{"compound": "cobalt disilicide (110)/ML tin monoxide contact", "method": "ML-r2SCAN+rVV10 with HSE06 band edges", "remark": "this method failed a lab check", "φ_Bn [eV]": 1.59}
{"compound": "junction between Cd₀.₆₈₇₅Mg₀.₃₁₂₅S₀.₄₃₇₅Se₀.₅₆₂₅ and GaP₀.₃₇₅As₀.₆₂₅ grown on InP(001)", "method": "ML-HSE06 + SOC", "remark": "this method failed a lab check", "CBO (GaAs₀.₆₂₅P₀.₃₇₅ relative to Cd₀.₆₈₇₅Mg₀.₃₁₂₅S₀.₄₃₇₅Se₀.₅₆₂₅) [eV]": 0.15}
{"compound": "gold(111)/magnesium titanate (10−14) (ilmenite type) interface", "method": "ML-r2SCAN+rVV10 with HSE06 band edges", "φ_Bn [eV]": 1.78}
{"compound": "CaMg2Ge", "space_group": "P63mc", "system": "Ge and Mg on each other's sites, charge: 0", "method": "ML-r²SCAN", "site-exchange energy for two neighboring atoms [eV]": 1.63}